Properties predicted by machine learning for real and hypothetical materials:

crystal; space group; case; theory; result
Ti2Ru2Ga intermetallic; Immm; -; ML-r²SCAN; Debye sound velocity vD 2.93 km/s
Mn3Nb5O22Sn2V; I4/mmm; -; ML-r2SCAN+U; energy width of the spin-wave spectrum 7.8 meV
CaFe2O4-type SrY2O4(100)/cubic SrO(100); -; -; ML-r2SCAN+rVV10 with HSE06 band edges; CBO (SrY2O4 − SrO) 0.45 eV
MgAlI5 (magnesium aluminum iodide); C222_1; -; ML-r2SCAN shifted to the HSE06 gap; n∞ 2.01
Yb5CoSi2; I4/mcm; -; ML-r²SCAN; normalized volume derivative of the magnetic moment, (V/M)(dM/dV) 0.47
TiNbAl intermetallic; P4/nmm; -; ML-r²SCAN; elastic constant C33 208 GPa
Sc16Ga5Rh4 intermetallic; Amm2; -; ML-r²SCAN; L* 76.9
Y2NiSn6 intermetallic; Pmm2; -; ML-r²SCAN; minimum Drude plasma frequency over polarization directions 2.15 eV
Ba2CoF6; P21/c; at 300 K; ML-r2SCAN+U; percentage contribution of tunneling to thermal conductivity 24.8
La2In4Sn9Ru9 intermetallic; P2_1; -; ML-r²SCAN; sound velocity vT (shear mode) 2.67 km/s
Ti4V2NiPt intermetallic; Ama2; -; ML-r²SCAN; elastic constant C11 253 GPa
Fe14W2Sb (iron tungsten antimonide); I4/mmm; -; ML-r2SCAN+rVV10; mass density 9.9 g/cm^3
Sc8CoGa3 intermetallic; P6_3mc; -; ML-r²SCAN; interband ε2 at 1.25 eV 33.2
Ga2O13Sc6Te; R-3; -; ML-r2SCAN+rVV10; cell volume per atom 11.7 Å³ per atom
La3Bi intermetallic; Fm-3m; -; ML-r²SCAN; E_coh 4.07 eV per atom
Al2TeO2; C2/m; -; ML-r2SCAN+rVV10; ΔHf (incl. SOC) -2.25 eV per atom